1. ordered PtIn0.5Ga0.5 (P4/mmm): ML-DFT (r2SCAN) Young's modulus 130 GPa
2. Y2InGaCu2Sn2 (R3m): ML-DFT (r2SCAN) hydrostatic bulk modulus 76 GPa
3. Li6BeO4 (P42/nmc): ML-DFT (r2SCAN) cohesive energy with spin-orbit coupling 4.51 eV/atom
4. Sc2GeO5 (C2/c), evaluated at temperature T = 300 K: ML-DFT (r2SCAN) lattice thermal conductivity (c) 9.0 W/(m K)
5. SnAs4Se8 (F-43m), evaluated at temperature T = 300 K: ML-r²SCAN+rVV10 frequency below which heat is carried (90%) 82 cm-1
6. K2LiBaBr5 (Cmc21): ML-hybrid DFT (HSE06) estimated band gap with spin-orbit coupling 5.35 eV
7. P63/mmc Ru(10-11) on Fd-3m LiGa(111): ML-r²SCAN+rVV10 shortest distance across 2.46 Å
8. C9H4MnN2S4 (P21/c): ML-r²SCAN+rVV10 magnon bandwidth 5.9 meV
9. Cd3Bi2Pb3I2Cl8 (R-3m): ML-r²SCAN+rVV10 cohesive energy 2.77 eV/atom
10. Pd2V3TeAs6 (P-62m): ML-DFT (r2SCAN) interband ε2 (0.75 eV) 38.9
11. CuLa2F8 (P21/c), neutral F vacancy, F-rich: ML-DFT (r2SCAN) change of net moment 0.97 μB
12. Fe2Mn3Sn2 (Pnma): ML-DFT (r2SCAN) cohesive energy with spin-orbit coupling 3.57 eV/atom
13. Ca3Ni4Sn4 (I-43m): ML-DFT (r2SCAN) elastic constant (C12) 53 GPa
14. Sr3Al4In3Si2PRu2 (P-62m): ML-DFT (r2SCAN) plasmonic quality −ε1/ε2 at 633 nm 0.02
15. Tb4CoPt (F-43m): ML-DFT (r2SCAN) interband ε2 (0.5 eV) 70
16. La4Zn3Bi8 (I-42m): ML-r²SCAN+rVV10 daylight through a 10 nm film 19.5 %